Machine-learning estimates, not calculations

crystal & space group & case & functional & result \\
\hline
InGaZnO4 & P2/m & complex of substitutional La on the In site and an extra F atom between lattice sites at nearest-neighbour separation, an ordered alloy & surrogate HSE06 & fixed-charge binding energy (q = +1) 0.66 eV \\
Hf0.5Zr0.5O2 in hafnia's polar orthorhombic form, with Hf and Zr in alternate (001) planes & - & Ti_Zr substitutional defect adjacent to Al occupying one Zr site & ML-estimated HSE06 & binding energy (positive if they attract) (between neutral defects) 0.2 eV \\
2H-WS2 & P63/mmc & N on the S sublattice next to the Y_W substitutional defect & ML-estimated HSE06 & equilibrium binding energy at the conduction band's bottom -0.71 eV \\
bulk 2H-MoS2 & - & La_Mo-V_Mo complex & surrogate HSE06 & pair binding energy at total charge +1 2.36 eV \\
quartz-type GeO2 & - & nearest-neighbor pair of a Sc_Ge substitution and an Al atom occupying a Ge site & surrogate HSE06 & association energy for Al_Ge(0) + Sc_Ge(+1) → Al_Ge–Sc_Ge(+1) 1.21 eV \\
β-Si3N4 & - & complex of a Ge_Si substitution and I on the N site & ML-HSE06 & binding energy (positive if they attract) (Ge_Si(-2) + I_N(0) → Ge_Si–I_N(-2)) 1.44 eV \\
polar orthorhombic HfO2 & - & S atom occupying an O site paired with a Zr_Hf substitution & ML-HSE06 & binding energy (positive if they attract) (between neutral defects) 0.01 eV \\
diamond cubic Si & - & one Ag atom in place of a host Si atom with the V_Si defect as its nearest neighbour & ML-HSE06 & pair binding energy (Ag_Si(0) + v_Si(-1) → Ag_Si–v_Si(-1)) 3.33 eV \\
3C-SiC & F-43m & B on C's site next to In on C's site & ML-estimated HSE06 & binding energy (positive if they attract) (Fermi level at the valence band's top) 1.17 eV \\
zinc-blende GaAs & F-43m & F substituting for As paired with a Na interstitial & ML-estimated HSE06 & binding energy for all-neutral constituents 0.72 eV \\
alpha-Al2O3 & R-3c & Sc occupying one Al site next to Si at a site normally held by O & ML-HSE06 & energy lowering upon pairing, Sc_Al(0) + Si_O(-2) → Sc_Al–Si_O(-2) 0.68 eV \\
diamond-cubic Ge & Fd-3m & complex of interstitial Ni and substitutional Zn on the Ge site at nearest-neighbour separation & ML-estimated HSE06 & binding energy (positive if they attract) (Fermi level at the conduction band's bottom) 0.18 eV \\
wurtzite ZnO & P63mc & Li in place of one Zn atom paired with an O atom occupying a Zn site & estimated HSE06 & binding energy of the 0 complex 0.97 eV \\
β-Ga2O3 & C2/m & complex of Lu on the Ga site and N on the O site & ML-HSE06 & binding energy (positive if they attract) (Lu_Ga(0) + N_O(+1) → Lu_Ga–N_O(+1)) -0.29 eV \\
anatase TiO2 & I41/amd & interstitial C next to a Na atom at an interstitial site & ML-estimated HSE06 & complex binding energy for total charge +1 0.25 eV \\
alpha-quartz SiO2 & P3221 & single F atom replacing O as a nearest neighbour of substitutional Te on the O site & surrogate HSE06 & binding energy when E_F lies at the valence band's top -0.76 eV \\
cubic GaP & - & nearest-neighbour pair of a single Mn atom replacing Ga and Cu occupying one Ga site & ML-estimated HSE06 & binding energy (positive if they attract) (Cu_Ga(-1) + Mn_Ga(-1) → Cu_Ga–Mn_Ga(-2)) 0.08 eV \\
wurtzite GaN & - & Si at a site normally held by Ga with substitutional Te on the N site as its nearest neighbour & surrogate HSE06 & pair binding energy (Si_Ga(+1) + Te_N(+1) → Si_Ga–Te_N(+2)) -0.61 eV \\
hexagonal La2O3 & P-3m1 & 1NN complex of Ta on the La sublattice with N at a site normally held by O & ML-HSE06 & fixed-charge binding energy for N_O(+4) + Ta_La(+2) → N_O–Ta_La(+6) -0.08 eV \\
zircon-type ZrSiO4 & - & Be substituting for Zr paired with a Zn_Si substitution & ML-predicted HSE06 & binding energy (positive if they attract) (Be_Zr(-2) + Zn_Si(-1) → Be_Zr–Zn_Si(-3)) 0.22 eV \\
bixbyite Sc2O3 & - & Na at a site normally held by Sc adjacent to the Mg-on-Sc substitution & ML-predicted HSE06 & binding energy for all-neutral constituents 0.85 eV \\
monoclinic ZrO2 & - & P occupying one Zr site next to Mn at a site normally held by Zr & ML-estimated HSE06 & binding energy (positive if they attract) (Mn_Zr(-2) + P_Zr(+1) → Mn_Zr–P_Zr(-1)) 0.77 eV \\
wurtzite AlN & - & Li on Al's site next to Re on Al's site & estimated HSE06 & complex binding energy for total charge -1 1.34 eV \\
ZnTe & F-43m & F_Te-S_Te pair & ML-HSE06 & binding energy (positive if they attract) (F_Te(+1) + S_Te(0) → F_Te–S_Te(+1)) 0.23 eV \\
zinc-blende SiGe & - & Au atom occupying a Ge site next to substitutional Sb on the Si sublattice, an ordered alloy & surrogate HSE06 & stabilization energy of the pair in Au_Ge(-1) + Sb_Si(+1) → Au_Ge–Sb_Si(0) 0.76 eV \\
zinc-blende AlAs & - & nearest-neighbour configuration of the C_Al substitutional defect and substitutional Si on the Al site & ML-HSE06 & binding energy (positive if they attract) (C_Al(+1) + Si_Al(+1) → C_Al–Si_Al(+2)) -0.28 eV \\
cubic In2O3 & - & S on the O sublattice immediately neighbouring a single H interstitial & surrogate HSE06 & energy gain upon S_O(0) + H_i(+1) → S_O–H_i(+1) 0.15 eV \\
cuprite (Cu2O) & - & Cd in place of one Cu atom next to Na replacing a Cu atom & estimated HSE06 & neutral binding energy 0.12 eV \\
cubic Y2O3 & - & I substituting for O paired with Te substituting for O at nearest-neighbour distance & surrogate HSE06 & binding energy of the pair in charge state -1 0.78 eV \\
litharge-type SnO & - & C on the O site beside Br substituting for O & ML-HSE06 & defect-pair binding energy for Br_O(+1) + C_O(0) → Br_O–C_O(+1) 0.39 eV \\
zinc-blende GaSb & - & nearest-neighbour configuration of substitutional S on the Sb site and the Ga-on-Sb substitution & ML-estimated HSE06 & binding energy (positive if they attract) (Fermi level at mid-gap) 0.52 eV \\
diamond & - & Ge at a site normally held by C in the first coordination shell of interstitial N & ML-HSE06 & binding energy at E_F = mid-gap 0.1 eV \\